ML estimates for possibly hypothetical materials (not calculations)

| Compound | Symmetry | System | Functional | Remark | Result |
|---|---|---|---|---|---|
| ruthenium carbide (Ru7C) | P-3m1, no. 164 | - | ML-r2SCAN | - | modulus of elasticity 500 GPa |
| Mo-terminated Mo2B(001)–Ni(001) interface | - | - | ML-r²SCAN+rVV10 | this method failed a lab check | contact angle (CA) 31 ° |
| lanthanum aluminum oxide (La3AlO6) | Cmc21, no. 36 | - | ML-r2SCAN | - | vt 2.90 km s⁻¹ |
| palladium indium telluride (PdInTe4) | P2/m, no. 10 | - | ML-r²SCAN+rVV10 | - | imaginary part of the dielectric constant due to interband transitions at 1 eV 44.1 |
| CaLaCo2Pd2 | C2/m | - | ML-r2SCAN | - | L* (CIELAB colour) 77.3 |
| SrSnO3(100) covered by hexagonal Co(10-10) | - | - | ML-r²SCAN+rVV10 with HSE06 band edges | this method failed a lab check | ΦBp 3.40 eV |
| AgAl3As2Te2 | P-4m2 | at 300 K | ML-r2SCAN | - | lattice thermal conductivity along the c axis 1.16 W m⁻¹ K⁻¹ |
| Sc-Co-Sn compound Sc4CoSn | C2/c, no. 15 | - | ML-r2SCAN | - | lowest bare plasma energy over all polarisations 1.42 eV |
| Ta14WMo | Cmmm | - | ML-r2SCAN | - | density of states at the Fermi level 1.07 per eV per atom |
| Ruddlesden-Popper Rb2SrNb2O7 | - | - | ML-r²SCAN shifted to the HSE06 gap | - | direct absorption onset at α = 10 μm⁻¹ 4.62 eV |
| Y-Mg-Ni compound Y5MgNi6 | Immm, no. 71 | - | ML-r2SCAN | - | solar absorptivity of the opaque material 39.3 % |
| magnesium iodide (MgI2) | Cmcm, no. 63 | - | ML-r²SCAN+rVV10 | - | Poisson's ratio 0.251 |